At the ML-r2SCAN+U+rVV10 level, triclinic MoKH2Cl8 [P-1, No. 2] (remark: without LO-TO splitting) shows a highest-frequency Γ mode without LO–TO splitting of 1606 1/cm.